Surrogate-model predictions

| compound | space group | case | functional | result |
|---|---|---|---|---|
| diamond | - | missing C atom paired with interstitial Ni | ML-predicted HSE06 | fixed-charge binding energy (q = +1) 4.95 eV |
| alpha-quartz SiO2 | P3221 | nearest-neighbor pair of a Mg_Si substitution and a K_Si substitution | surrogate HSE06 | binding energy (attraction positive) for K_Si(-1) + Mg_Si(-2) → K_Si–Mg_Si(-3) 1.34 eV |
| monoclinic HfO2 | - | single Te atom replacing O directly beside an extra F atom between lattice sites | surrogate HSE06 | binding energy (positive if they attract) (Te_O(+6) + F_i(0) → Te_O–F_i(+6)) 1.69 eV |
| HfZrO4 | Pc | Na substituting for Zr with a single Zr interstitial as its nearest neighbour, an ordered alloy | surrogate HSE06 | binding energy of the pair in charge state -4 0.26 eV |